Estimated by a model fitted to DFT

With ML-estimated r²SCAN+rVV10, we obtain for P-3m1 SnSe2(0001) on R-3m Bi2Te2Se(0001) an ideal work of separation (W_sep) of 0.23 J m⁻².

With ML-estimated r²SCAN+rVV10, we obtain for a tetragonal SnO2(100)/triclinic Te3SeO8(001) junction an ideal work of separation (W_sep) of 0.43 J m⁻².

With ML-estimated r²SCAN+rVV10, we obtain for P42/mnm SnO2(100) on C2/m Sc2Si2O7(010) an ideal work of separation (W_sep) of 0.94 J m⁻².

With ML-estimated r²SCAN+rVV10, we obtain for a hexagonal WC(10-10)/tetragonal CdSnAs2(110) junction (remark: this method failed a lab check: work of separation) an ideal work of separation (W_sep) of 1.69 J m⁻².

With ML-estimated r²SCAN+rVV10, we obtain for a CsCl-type NdHg(110)/orthorhombic CaTiO3(100) junction (remark: this method failed a lab check: work of separation) an ideal work of separation (W_sep) of 1.88 J m⁻².

With ML-estimated r²SCAN+rVV10, we obtain for a CsCl-type PrHg(110)/zinc-blende AlSb(110) junction (remark: this method failed a lab check: work of separation) an ideal work of separation (W_sep) of 1.44 J m⁻².

Calculations on a rhombohedral GaF3(0001)/rhombohedral Y6WO12(10-11) junction with ML-estimated r²SCAN+rVV10 yield an ideal work of separation (W_sep) of 1.37 J m⁻².

With ML-estimated r²SCAN+rVV10, we obtain for R-3m Bi2GeTe4(0001) on I-42d AgAlTe2(110) an ideal work of separation (W_sep) of 0.19 J m⁻².

With ML-estimated r²SCAN+rVV10, we obtain for a triclinic HfZrO4(101) [baddeleyite (-101)]/orthorhombic Ca2SiO4(100) junction an ideal work of separation (W_sep) of 2.15 J m⁻².

Calculations on a δ-NbN(100)/NaTl-type LiGa(110) junction with ML-estimated r²SCAN+rVV10 yield an ideal work of separation (W_sep) of 1.55 J m⁻².

Calculations on a cubic MgPd(110)/monoclinic SrGa4O7(001) junction with ML-estimated r²SCAN+rVV10 (remark: this method failed a lab check: work of separation) yield an ideal work of separation (W_sep) of 1.66 J m⁻².

Calculations on an orthorhombic Nb2B3(010)/trigonal Si3N4(10-10) junction with ML-estimated r²SCAN+rVV10 (remark: this method failed a lab check: work of separation) yield an ideal work of separation (W_sep) of 3.49 J m⁻².